# Estimates from a network trained on simulations (not first-principles results)

Calculations on amorphous Si11Se69S20 with ML-r2SCAN+rVV10 (remark: a learned potential made the glass) yield a density of 3.50 g cm⁻³.
Calculations on amorphous Mg65Y35 oxide with ML-r2SCAN+rVV10 (remark: a learned potential made the glass) yield an elastic modulus of 117 GPa.